Estimates for ideal, clean interfaces

OsO2(110) (rutile type)–Pt3Sn(111) interface | ML-estimated r2SCAN+rVV10 (remark: this method has passed no lab check, and failed one on pairs that react) | work of separation W_sep: 2.11 J/m²
orthorhombic Pd3S(001) on a cubic GaN(110) substrate | ML-estimated r2SCAN+rVV10 (remark: this method failed a lab check: work of separation) | work of separation W_sep: 1.94 J/m²
cubic BaO(100) on a tetragonal SrMoO4(101) substrate | ML-estimated r2SCAN+rVV10 | work of separation W_sep: 0.57 J/m²
tetragonal CuInS2(101) on a tetragonal GeO2(110) substrate | ML-estimated r2SCAN+rVV10 | work of separation W_sep: 1 J/m²
TaC(110) (rock salt type)–Bi(0001) interface | ML-estimated r2SCAN+rVV10 (remark: this method has passed no lab check, and failed one on pairs that react) | work of separation W_sep: 1.51 J/m²
cubic TaC(100) on a cubic CsBr(110) substrate | ML-estimated r2SCAN+rVV10 (remark: this method failed a lab check: work of separation) | work of separation W_sep: 0.48 J/m²
P21/c Pt5Se4(001) on Fm-3m K2Pt(111) | ML-estimated r2SCAN+rVV10 (remark: this method failed a lab check: work of separation) | work of separation W_sep: 0.74 J/m²
hexagonal TaSi2(0001) on a cubic CdS(100) substrate | ML-estimated r2SCAN+rVV10 (remark: this method failed a lab check: work of separation) | work of separation W_sep: 1.77 J/m²
R-3m CaGa2As2(10-14) on P-3m1 MgBr2(0001) | ML-estimated r2SCAN+rVV10 | work of separation W_sep: 0.23 J/m²
SiO2(0001) (quartz structure)–Sc(0001) interface | ML-estimated r2SCAN+rVV10 (remark: this method failed a lab check: a work of adhesion's change between two substrates) | work of separation W_sep: 0.39 J/m²
LiYF4(112) (scheelite type)–Sr(111) interface | ML-estimated r2SCAN+rVV10 (remark: this method failed a lab check: a work of adhesion's change between two substrates) | work of separation W_sep: 0.51 J/m²
L10 NbIr(100) on a rhombohedral NaErS2(0001) substrate | ML-estimated r2SCAN+rVV10 (remark: this method failed a lab check: work of separation) | work of separation W_sep: 1.4 J/m²